Calculated results with some random noise added

monoclinic HfO₂ (space group P2₁/c), O-S pair (Oᵢ–S_O) by approximate HSE06 hybrid DFT (remark: S_O–O_i(+2) has rearranged away from the named sites; S_O–O_i(0) has rearranged away from the named sites) -> transition level above valence band (+2/0) 3.14 eV
HfSiO4 (space group I41/amd), N migration by the vacancy mechanism, zircon-type, on O's site, paired with a vacancy of O, charge -1 by approximate r2SCAN meta-GGA (remark: At the highest saddle the closed shell isn't the lowest electronic state) -> migration barrier (along [0 1 0]) 3.69 eV
4H-SiC (space group P63mc), Al on Si's site next to Al on Si's site by approximate HSE06 hybrid DFT -> binding energy (positive if they attract) (Fermi level at the conduction band's bottom) -0.39 eV
low quartz (SiO₂), Zr-S pair (ZrSi–SO) by approximate HSE06 hybrid DFT (remark: S_O–Zr_Si(+3) may not be converged; S_O(+2) may not be converged; the host may rearrange around S_O(+2)) -> binding energy (positive if they attract) (Fermi level at the valence band's top) 2.86 eV
beta-Ga2O3 (space group C2/m), interstitial O next to interstitial O by approximate HSE06 hybrid DFT (remark: O_i–O_i(-4) may not be converged) -> transition level above valence band (-2/-4) 4 eV
Al1 As1, vacancy-C pair (VAs–CAs) by approximate HSE06 hybrid DFT -> binding energy (positive if they attract) (between neutral defects) 1.91 eV
hexagonal La2O3 (space group P-3m1), Hf on La's site next to interstitial H by approximate HSE06 hybrid DFT (remark: a level of Hf_La–H_i(-1) may be missing) -> transition level above valence band (0/-1) 5.19 eV
cubic Y2O3 (space group Ia-3), Si on Y's site by approximate HSE06 hybrid DFT (remark: some electrons of Si_Y(-2) may be the host's own) -> transition level above valence band (-1/-2) 5.57 eV
ordered Hf₀.₅Zr₀.₅O₂ (space group Pc), Sr-C pair (SrHf–CO), compositionally ordered alloy by approximate HSE06 hybrid DFT (remark: C_O–Sr_Hf(+4) may not be converged; the host may rearrange around C_O(+6); C_O(+6) may not be converged) -> binding energy (positive if they attract) (C_O(+6) + Sr_Hf(-2) → C_O–Sr_Hf(+4)) 2.86 eV
baddeleyite (ZrO₂), Si-N pair (SiZr–NO) by approximate HSE06 hybrid DFT -> binding energy (positive if they attract) (N_O(-1) + Si_Zr(0) → N_O–Si_Zr(-1)) -0.13 eV
alpha-Al₂O₃, vacancy-vacancy pair (VO–VAl) by approximate HSE06 hybrid DFT (remark: v_Al can rearrange into a lower defect) -> binding energy (positive if they attract) (between neutral defects) 7.44 eV
Ge, F-S pair (Fᵢ–S_Ge) by approximate HSE06 hybrid DFT -> transition level above valence band (+1/-1) 0.44 eV
wurtzite AlN (space group P63mc), Li on Al's site by approximate HSE06 hybrid DFT -> transition level above valence band (0/-1) 0.88 eV
Si, C-Te pair (Cᵢ–Te_Si) by approximate HSE06 hybrid DFT (remark: the host may rearrange around Te_Si–C_i(+1); the host may rearrange around Te_Si–C_i(0)) -> transition level above valence band (+1/0) 0.8 eV
Be1 O1 (space group P6₃mc), interstitial P (Pᵢ) diffusion, wurtzite, -1 charge state by approximate r2SCAN meta-GGA -> migration barrier (in all three dimensions) 0.81 eV
tetragonal SrTiO3 (space group I4/mcm), Al on Ti's site next to Sc on Ti's site by approximate HSE06 hybrid DFT (remark: sensitive to the host's soft mode; the perfect host can distort, which the reference lacks; the host may rearrange around Al_Ti–Sc_Ti(0)) -> binding energy (positive if they attract) (between neutral defects) 0.45 eV
rutile GeO₂ (space group P4₂/mnm), Si-Ga pair (SiGe–GaGe) by approximate HSE06 hybrid DFT -> transition level above valence band (+1/0) -0.02 eV
C (space group Fd3̄m), interstitial vanadium diffusion, diamond-cubic, +1 charge state by approximate r2SCAN meta-GGA -> migration barrier (in all three dimensions) 3 eV
fluorite CaF₂, Y-Y pair (YCa–YCa) by approximate HSE06 hybrid DFT (remark: the host may rearrange around Y_Ca–Y_Ca(-1); the host may rearrange around Y_Ca(-1)) -> binding energy (positive if they attract) (Y_Ca(-1) + Y_Ca(0) → Y_Ca–Y_Ca(-1)) 0.4 eV
Ga1 In1 O4 Zn1 (space group P2/m), H-Hf pair (Hᵢ–Hf_In), compositionally ordered alloy by approximate HSE06 hybrid DFT -> binding energy (positive if they attract) (Fermi level at the conduction band's bottom) 0.01 eV
Al5 O12 Y3 (space group Ia3̄d), interstitial Zr (Zrᵢ) diffusion, garnet, +2 charge state by approximate HSE06 hybrid DFT (remark: At the highest saddle the closed shell isn't the lowest electronic state; If the spin changes on the way, to 2 unpaired electrons, the barrier in r2SCAN could be as low as 1.94 eV; If the spin changes on the way, to 2 unpaired electrons, the barrier in HSE06 could be as low as 2.12 eV) -> migration barrier (in all three dimensions) 2.25 eV
Ga1 N1, Cd-Al pair (CdGa–AlGa) by approximate HSE06 hybrid DFT -> binding energy (positive if they attract) (Fermi level at mid-gap) 0.16 eV